{"compound": "kesterite CZGeSe", "system": "temperature: 300", "method": "ML-r²SCAN", "lattice contribution to the thermal conductivity at 300 K (directional average, single isotope per element, r2SCAN + BTE) [W m-1 K-1]": 6.6}
{"compound": "Pb2TcO4", "space_group": "I4/mmm", "system": "at 300 K", "method": "ML-r²SCAN", "isotopically pure lattice thermal conductivity [W m-1 K-1]": 3.5}
{"compound": "CaCd3C4O12", "space_group": "R32", "system": "at a temperature of 300 K", "method": "ML-r²SCAN", "isotopically pure lattice thermal conductivity [W m-1 K-1]": 1.56}
{"compound": "In3BaAsSe7", "space_group": "Cm", "system": "temperature: 300", "method": "ML-r2SCAN+rVV10", "lattice contribution to the thermal conductivity at 300 K (directional average, single isotope per element, r2SCAN + BTE) [W m-1 K-1]": 0.47}
{"compound": "AlAgRb2Sb2", "space_group": "P21/m", "system": "at a temperature of 300 K", "method": "ML-r2SCAN+rVV10", "isotopically pure lattice thermal conductivity [W m-1 K-1]": 0.79}
{"compound": "CdCo2O4", "space_group": "Pnma", "method": "ML-r²SCAN", "lattice contribution to the thermal conductivity at 300 K (directional average, single isotope per element, r2SCAN + BTE) [W m-1 K-1]": 16.8}
{"compound": "SnLiBr3", "space_group": "R3c", "method": "ML-r2SCAN+rVV10", "lattice contribution to the thermal conductivity at 300 K (directional average, single isotope per element, r2SCAN + BTE) [W m-1 K-1]": 0.50}
{"compound": "PbAgHf7Li16F50", "space_group": "P-1", "system": "at a temperature of 300 K", "method": "ML-r²SCAN", "isotopically pure lattice thermal conductivity [W m-1 K-1]": 1.32}
{"compound": "Np2AgLi3S6", "space_group": "C2/m", "system": "at a temperature of 300 K", "method": "ML-r²SCAN", "isotopically pure lattice thermal conductivity [W m-1 K-1]": 1.09}
{"compound": "Hf2Ba3Se7", "space_group": "I4/mmm", "system": "at a temperature of 300 K", "method": "ML-r2SCAN+rVV10", "isotopically pure lattice thermal conductivity [W m-1 K-1]": 1.40}
{"compound": "KAsO3", "space_group": "R-3", "method": "ML-r2SCAN+rVV10", "lattice contribution to the thermal conductivity at 300 K (directional average, single isotope per element, r2SCAN + BTE) [W m-1 K-1]": 8.6}
{"compound": "Ca10Ge6O24S", "space_group": "P-3", "system": "at a temperature of 300 K", "method": "ML-r²SCAN", "isotopically pure lattice thermal conductivity [W m-1 K-1]": 1.54}
{"compound": "Sr2ZnO6Se", "space_group": "Pnma", "system": "at a temperature of 300 K", "method": "ML-r²SCAN", "isotopically pure lattice thermal conductivity [W m-1 K-1]": 1.59}
{"compound": "ZnMgLi2P2", "space_group": "I-42d", "method": "ML-r²SCAN", "lattice contribution to the thermal conductivity at 300 K (directional average, single isotope per element, r2SCAN + BTE) [W m-1 K-1]": 4.3}
{"compound": "GaTi3Si3O12P", "space_group": "R3", "system": "temperature: 300", "method": "ML-r²SCAN", "lattice contribution to the thermal conductivity at 300 K (directional average, single isotope per element, r2SCAN + BTE) [W m-1 K-1]": 5.8}
{"compound": "PaAgSe3", "space_group": "C2/m", "system": "at a temperature of 300 K", "method": "ML-r2SCAN+rVV10", "isotopically pure lattice thermal conductivity [W m-1 K-1]": 0.87}
{"compound": "Si4FeRuO8", "space_group": "Cmmm", "system": "at a temperature of 300 K", "method": "ML-r2SCAN+U", "isotopically pure lattice thermal conductivity [W m-1 K-1]": 10.3}
{"compound": "Ba6P3N", "space_group": "R3", "system": "at 300 K", "method": "ML-r2SCAN+rVV10", "isotopically pure lattice thermal conductivity [W m-1 K-1]": 1.07}
{"compound": "Bi8Ni8ScZrHf4", "space_group": "P1", "system": "temperature: 300", "method": "ML-r2SCAN+rVV10", "lattice contribution to the thermal conductivity at 300 K (directional average, single isotope per element, r2SCAN + BTE) [W m-1 K-1]": 5.7}
{"compound": "Ba2SiSe2S2", "space_group": "P21/m", "system": "at a temperature of 300 K", "method": "ML-r2SCAN+rVV10", "isotopically pure lattice thermal conductivity [W m-1 K-1]": 1.26}
{"compound": "SrY4Si3O13", "space_group": "P63", "method": "ML-r²SCAN", "lattice contribution to the thermal conductivity at 300 K (directional average, single isotope per element, r2SCAN + BTE) [W m-1 K-1]": 1.54}
{"compound": "GaMg2AgTe4", "space_group": "I-42m", "method": "ML-r2SCAN+rVV10", "lattice contribution to the thermal conductivity at 300 K (directional average, single isotope per element, r2SCAN + BTE) [W m-1 K-1]": 2.70}
{"compound": "BaH2", "space_group": "Pnma", "method": "ML-r²SCAN", "lattice contribution to the thermal conductivity at 300 K (directional average, single isotope per element, r2SCAN + BTE) [W m-1 K-1]": 5.6}
{"compound": "W8Li6Na2RaBa3O32", "space_group": "P21/c", "system": "at a temperature of 300 K", "method": "ML-r²SCAN", "isotopically pure lattice thermal conductivity [W m-1 K-1]": 0.88}
{"compound": "Mg6Li2Si3Ge3S13", "space_group": "P42/nnm", "method": "ML-r²SCAN", "lattice contribution to the thermal conductivity at 300 K (directional average, single isotope per element, r2SCAN + BTE) [W m-1 K-1]": 3.02}
{"compound": "LiNa3SbPSe6", "space_group": "P21/c", "system": "at a temperature of 300 K", "method": "ML-r2SCAN+rVV10", "isotopically pure lattice thermal conductivity [W m-1 K-1]": 0.54}
{"compound": "K2GeF6", "space_group": "P-3m1", "system": "at 300 K", "method": "ML-r²SCAN", "isotopically pure lattice thermal conductivity [W m-1 K-1]": 1.26}
{"compound": "MgNdAsO", "space_group": "P4/nmm", "method": "ML-r²SCAN", "lattice contribution to the thermal conductivity at 300 K (directional average, single isotope per element, r2SCAN + BTE) [W m-1 K-1]": 8.2}
{"compound": "AlBe2CsTe4", "space_group": "I-42m", "method": "ML-r²SCAN", "lattice contribution to the thermal conductivity at 300 K (directional average, single isotope per element, r2SCAN + BTE) [W m-1 K-1]": 3.6}
{"compound": "ZrLaS6", "space_group": "Pm", "system": "at a temperature of 300 K", "method": "ML-r2SCAN+rVV10", "isotopically pure lattice thermal conductivity [W m-1 K-1]": 3.9}
{"compound": "CrCoSr3O6", "space_group": "R-3c", "system": "at a temperature of 300 K", "method": "ML-r2SCAN+U", "isotopically pure lattice thermal conductivity [W m-1 K-1]": 8.0}
{"compound": "double perovskite LuBa2SbO6", "method": "ML-r²SCAN", "lattice contribution to the thermal conductivity at 300 K (directional average, single isotope per element, r2SCAN + BTE) [W m-1 K-1]": 5.9}